Estimates, from a fitted model

# ML-estimated longitudinal sound velocity [mm/μs]; ML-estimated total thermal conductivity [W/m·K]; ML-estimated incompressibility [GPa]
RbInGe2Se6 is 2.78 0.65 21.4
LaCa0.9Mg0.1O3 is 5.9 2.44 113
BaMg(SiO3)2 is 6.0 2.54 80
Li2Mg3Sn2S8 is 5.0 1.43 45.5
CsEu(FeN)4 is 4.94 4.93 84
BaCuSb is 3.91 2.58 49.1
Im-3m WAl4 is 6.2 11.7 120
LuFe2Al2 is 5.2 16.4 104
YSb0.3Bi0.7Pt is 4.05 2.08 117
La3BaSb5 is 3.66 2.65 54
Nb3S4 is 5.6 3.27 102
SrTeSe4 is 3.06 0.78 29.2
FePS1.6Se1.4 is 3.81 5.1 33.0
Zr1.12Hf0.0294Ir0.9506Sb0.9 is 4.72 6.6 160
CrRuP is 6.7 9.5 196
LiS2Au is 3.14 2.36 39.1
FeHg2Sb9S17 is 3.15 0.83 31.7
Ta3Cu is 4.47 15.5 207
Sr2BeSb2 is 3.92 1.72 41.7
Pd2BS is 4.77 13.0 128